Formula, Theory, Remark, n-type barrier height [eV]
palladium diselenide monolayer on a hafnium(0001) electrode, ML-r2SCAN+rVV10 with HSE06 band edges, this method failed a lab check, 1.20
gallium(II) sulfide monolayer on a platinum(100) electrode, ML-r2SCAN+rVV10 with HSE06 band edges, this method failed a lab check, 1.11
zirconium diselenide monolayer on a vanadium diselenide electrode, ML-r2SCAN+rVV10 with HSE06 band edges, this method failed a lab check, 0.36
tin diselenide monolayer on a tantalum(100) electrode, ML-r2SCAN+rVV10 with HSE06 band edges, this method failed a lab check, 0.31
arsenene monolayer on a palladium(111) electrode, ML-r2SCAN+rVV10 with HSE06 band edges, this method failed a lab check, 0.99
bismuth oxychloride monolayer on a palladium(110) electrode, ML-r2SCAN+rVV10 with HSE06 band edges, this method failed a lab check, 0.01
WSSe monolayer (Se side down) on a titanium disulfide electrode, ML-r2SCAN+rVV10 with HSE06 band edges, this method failed a lab check, 2.02
h-BN monolayer on a tantalum carbide (100) electrode, ML-r2SCAN+rVV10 with HSE06 band edges, this method failed a lab check, 2.00
molybdenum ditelluride monolayer on a hafnium ditelluride electrode, ML-r2SCAN+rVV10 with HSE06 band edges, this method failed a lab check, 1.10
monolayer WSSe (S side down) on Ti2CCl2, ML-r2SCAN+rVV10 with HSE06 band edges, this method failed a lab check, 0.72
monolayer GaS on Ru(10-11), ML-r2SCAN+rVV10 with HSE06 band edges, this method failed a lab check, 0.87
monolayer GaS on Pd(100), ML-r2SCAN+rVV10 with HSE06 band edges, this method failed a lab check, 1.15
monolayer PtSe2 on AuAl2(111), ML-r2SCAN+rVV10 with HSE06 band edges, this method failed a lab check, 0.88
tin monoxide monolayer on a dicalcium nitride electrode, ML-r2SCAN+rVV10 with HSE06 band edges, this method failed a lab check, 1.60
monolayer SnS on Cu(110), ML-r2SCAN+rVV10 with HSE06 band edges, this method failed a lab check, 0.72
monolayer PdS2 on Co(10-10), ML-r2SCAN+rVV10 with HSE06 band edges, this method failed a lab check, 0.88